Estimates, from a fitted model

Columns: ML-estimated transverse sound velocity [km/s]; ML-estimated melting point [K]; ML-estimated bulk modulus [GPa]
AgAl2AsTe2 2.1, 1233, 52
Tc0.6P0.4 3.6, 1932, 252
ZrCoMo 2.5, 1692, 176
BLa6P3S6 2.7, 1826, 67
CsGe3I7 1.2, 602, 13.3
Ta0.05Al0.95 3.5, 1011, 84
EuGa0.49In0.51O3 3.0, 1961, 164
GdRu3 2.2, 1827, 173
LuNi0.99Co0.01Sb 2.6, 1772, 107
Ga5GeK3Te7 1.6, 930, 21.5
CrLi2MoO6 (space group P213) 3.1, 1228, 64
Ag2Se0.96S0.04 1.2, 1095, 65
AlHgPSe 2.2, 1232, 69
EuCo1.44Ni0.56Sb2 2.1, 1353, 58
In3Te2AgSe3 1.6, 1102, 34.8
ErNi8Sc4 2.8, 1476, 129
Ce2SiO5 3.1, 2279, 122
Cl9Rb5W 1.5, 801, 15.0
MnTlN3O6 1.9, 631, 34.6
Ag2BeSSe 1.8, 1199, 67
Cs3F9W 1.3, 720, 18.7
Ag2Ga0.02Si0.98Se3 1.5, 950, 44.8
Ca4In2S2Se5 2.2, 1376, 41.5
Ir0.05Os0.95 3.5, 3181, 405
Zn0.95Cd0.05TiNi2Sb2 2.6, 1271, 101
Ba10O24SV6 2.5, 1759, 72
AlS2Tl 1.8, 1148, 33.2
Na4S12Ti5 2.7, 1154, 43.1
NdSm3Sb3Pt4 1.9, 1921, 116
CGe2S 2.7, 937, 39.4
HfIrSb (space group F-43m) 2.4, 2258, 170